crystal; functional; remark; conduction-edge offset (Si0.9Sc0.1O1.67N0.19 relative to 4H-SiC) [eV]
Si0.9Sc0.1O1.67N0.19 deposited on 4H-SiC; ML-r2SCAN with hybrid band edges; "a learned potential made the glass; this method failed a lab check"; 2.79